Machine-learning estimates, not calculations

## hexagonal MoS₂(0001) on tetragonal PbTiO₃(100)
ML-estimated r2SCAN+rVV10 results
separation work: 0.6 J m-2

## Pt₃Te₄(0001) on Zr₅Ge₃(0001)
ML-estimated r2SCAN+rVV10 results
separation work: 2 J m-2

## Sr₃BiN(110) on BaZrO₃(100)
ML-estimated r2SCAN+rVV10 results
separation work: 1.6 J m-2

## ZnSe(111)B on RuGa₂(001)
ML-estimated r2SCAN+rVV10 results
separation work: 1.2 J m-2

## Nb₃Sn(100) on cubic La(111)
ML-estimated r2SCAN+rVV10 results
separation work: 2.7 J m-2

## AuSn₄(010) on rhombohedral CuAlO₂(11-20)
ML-estimated r2SCAN+rVV10 results
remark: this method failed a lab check: work of separation
separation work: 0.7 J m-2

## Li₃As(10-10) on Ca₂PI(0001)
ML-estimated r2SCAN+rVV10 results
separation work: 0.3 J m-2

## HoHg(100) on V₃Sn(100)
ML-estimated r2SCAN+rVV10 results
separation work: 3.1 J m-2